# Approximate values from a learned model for possibly hypothetical materials (not simulated directly)

[ML-r²SCAN with HSE06's shift] a-HfSiON (23.2 at.% Hf, 12.5 at.% Si, 50.2 at.% O and 14.1 at.% N) (remark: a learned potential made the glass; this method failed a lab check): estimated Eg (Tauc) = 4.28 eV
[an ML model of the study of adsorption in HSE06+D4 (starting from r²SCAN's structures)] tetragonal ordered Ti0.25Zr3.75Ag (P4/mmm, No. 123), (115) surface plane: H* adsorption energy ΔE_ads (hybrid DFT, HSE06+D4) = -1.40 eV
[ML-r2SCAN] monoclinic ordered Ba0.5Sr0.5Ni (Cm, No. 8): B0 = 20.1 GPa
[ML-r2SCAN] triclinic Ca7Y5Os3SO24 (P1, No. 1): formation energy from the elements = -2.77 eV/atom
[ML-r2SCAN] tetragonal Zr6CAs2 (P4_2/mnm, No. 136), (110) surface plane: surface energy σ = 1.70 J/m²
[ML-r²SCAN+U] tetragonal LiPtCrO4 (P4_122, No. 91) (remark: without LO-TO splitting): maximum zone-center phonon frequency (no LO-TO splitting) = 683 cm⁻¹
[ML-r²SCAN+rVV10 with HSE06 band edges] Ni(111)/1L GeS contact (remark: this method failed a lab check): φBn = 0.93 eV
[ML-HSE06 + SOC] Ge/Si0.5Ge0.5 heterojunction (substrate: GaP(110)) (remark: this method failed a lab check): conduction-band edge of Si0.5Ge0.5 above that of Ge = -0.05 eV